Estimates, from a fitted model

# ML-estimated volume per atom [Å^3]; ML-estimated bulk modulus [GPa]
LiTe<sub>2</sub>: 27 26.6
ZrNi<sub>0.4</sub>Si<sub>1.6</sub>: 16.0 147
FeAs<sub>3</sub>N<sub>3</sub>Br<sub>3</sub>Cl<sub>6</sub>: 26 12.4
Ag<sub>4</sub>Re<sub>6</sub>S<sub>11</sub>: 18.9 74
Cu<sub>4</sub>Sb<sub>0.6</sub>As<sub>1.4</sub>O<sub>9</sub>: 12.2 78
LaSBr: 28 48.1
Tb<sub>0.03</sub>Gd<sub>0.97</sub>Co: 20 68
BaZnC0.4Hf1.6N4: 14.5 120
SrO2(SN)2: 16.4 34.0
PtN<sub>5</sub>H<sub>11</sub>C<sub>3</sub>: 9.4 14.6
Na3Ga2SbO6: 14.2 56
F<sub>16</sub>Mn<sub>3</sub>Nb<sub>2</sub>: 14.9 20.4
MgSb<sub>2</sub>H<sub>4</sub>O<sub>6</sub>: 11.6 34.3
KMgH<sub>4</sub>SO<sub>6</sub>F: 10.7 36.1
RbMnSbSe<sub>3</sub>: 31 20.0
Li<sub>2</sub>Pd<sub>0.4</sub>Si<sub>0.6</sub>F<sub>6</sub> [P2<sub>1</sub>/c]: 10.5 44.0
Ce₄GaAsS₉: 23 59
ScZr<sub>3</sub>Ge<sub>4</sub>: 18.9 120
SbSe: 27 39.8
Zn<sub>3</sub>Te<sub>2</sub>S [Imm2]: 25 62
YH<sub>3</sub>CN<sub>3</sub>: 10.2 60
SmP2Ag: 19.5 92
Na<sub>13</sub>MnPH<sub>9</sub>O<sub>5</sub>: 14.5 28.6
K<sub>3</sub>Gd<sub>3</sub>P<sub>2</sub>O<sub>11</sub>: 14.0 90
Yb<sub>2</sub>CdSn<sub>2</sub> [P4/mbm]: 26 56
Zr<sub>2</sub>Pt<sub>2</sub>AlSb: 20 145
Zr<sub>0.72</sub>Ta<sub>1.28</sub>N<sub>3.03</sub>O<sub>0.12</sub>: 11.2 262
Ba2TbNbCe0.0162Nd0.0018O6.036: 15.2 144
Tl<sub>4</sub>Hg<sub>2</sub>P<sub>2</sub>O<sub>9</sub>: 17.4 33.2
BaCuSi<sub>4</sub>O<sub>4</sub>N<sub>4</sub>: 12.4 129
Ca<sub>2</sub>VTaO<sub>6</sub>: 11.6 161
Na3H2TaO6 [P21/m]: 11.7 46.6